Estimates for ideal, clean interfaces

Calculations on Pm-3m ScRh3(100) on P21/c Ca3WO6(10-1) with estimated r2SCAN+rVV10 (remark: this method failed a lab check: work of separation) yield a work of separation of 1.8 J m⁻². With estimated r2SCAN+rVV10, we obtain for Fd-3m La2Hf2O7(110) on Pm-3m K3AuO(110) a work of separation of 0.9 J m⁻². Calculations on the monoclinic As2Te3(001)/InSe(0001) (P-6m2) interface with estimated r2SCAN+rVV10 yield a work of separation of 0.2 J m⁻². Calculations on the β-YF3-structured YF3(111)–Tl(0001) interface with estimated r2SCAN+rVV10 (remark: this method failed a lab check: a work of adhesion's change between two substrates) yield a work of separation of 0.4 J m⁻². With estimated r2SCAN+rVV10, we obtain for the CrSi2-type TaGe2(0001)/rhombohedral Ni3Se2(10-11) interface a work of separation of 2.1 J m⁻². Calculations on Pm-3m TiRu(110) on Fm-3m ScB12(110) with estimated r2SCAN+rVV10 yield a work of separation of 5.1 J m⁻². Calculations on Fm-3m Xe(110) on R-3 Ba2BiSbO6(11-20) with estimated r2SCAN+rVV10 yield a work of separation of 0.2 J m⁻². Calculations on the TiAl3-type NbGa3(001)/cubic LaMg(110) interface with estimated r2SCAN+rVV10 yield a work of separation of 2.4 J m⁻². With estimated r2SCAN+rVV10, we obtain for the tetragonal FePd(101)/rutile-type IrO2(101) interface a work of separation of 3.5 J m⁻². With estimated r2SCAN+rVV10, we obtain for the cubic LaNi2(100)/hexagonal WS2(0001) interface (remark: this method failed a lab check: work of separation) a work of separation of 1.2 J m⁻². Calculations on the tetragonal SrNb4O6(001)/wurtz-stannite AgCd2GaS4(100) interface with estimated r2SCAN+rVV10 (remark: this method failed a lab check: work of separation) yield a work of separation of 1.1 J m⁻². Calculations on the ζ-Fe2N-type W2C(010)/cubic Laves phase LuIr2(111) interface with estimated r2SCAN+rVV10 yield a work of separation of 4.8 J m⁻².